At the ML-r2SCAN meta-GGA level, Hf4SiMg2In (P-6m2) shows an enthalpy of formation of -0.21 eV per atom. At the ML-r2SCAN meta-GGA level, intermetallic FePt6Al (P-1) shows a plasma frequency of 3.68 eV. According to ML-HSE06 hybrid DFT, V6MoS14 (vanadium molybdenum sulfide) (P6_3/m) has a predicted Eg of 0.57 eV. At the ML-r2SCAN with HSE06's shift level, glassy (SiO2)0.802(P2O5)0.168(La2O3)0.03 (remark: a learned potential made the glass; this method failed a lab check) shows a predicted Eg (Tauc) of 7.01 eV. According to ML-r2SCAN meta-GGA, LaNd3V4O16 (lanthanum neodymium vanadium oxide) (I4_1/a) (for T = 300 K) has a κL (isotopically pure) of 4.3 W/(m·K). At the ML-r2SCAN meta-GGA level, SrCdMgSb2 (strontium cadmium magnesium antimonide) (R-3m) shows a G of 24.9 GPa. At the ML-r2SCAN meta-GGA level, Mo3Te2Se4 (C2/c) shows a κL (avg., isotopically pure, 300 K, r2SCAN-BTE) of 20.5 W/(m·K). At the ML-r2SCAN+rVV10 level, glassy La0.59Mg0.35B0.06O1.065N0.173 (remark: a learned potential made the glass) shows a formation energy of -3.01 eV per atom. According to ML-HSE06 with spin–orbit coupling, GaP0.875As0.125/Ga0.75Al0.25As grown on Al0.625Ga0.375P(001) (remark: this method failed a lab check) has a conduction band step from GaAs0.125P0.875 to Al0.25Ga0.75As of -0.08 eV. According to ML-r2SCAN meta-GGA, a Rh2Sn contact to SiGe(110) has an interface energy E_int of -0.56 J m-2. According to ML-r2SCAN meta-GGA, Ta and Lu on each other's sites in Lu6TaO12 (R-3) (charge: 0) has a defect formation energy E_form of a closely spaced antisite pair of 0.85 eV. At the ML-HSE06 hybrid DFT level, the (01-18) surface of AlIn5As2P4 (R3m) (from the bulk band edges) shows an ionization potential of 5.35 eV.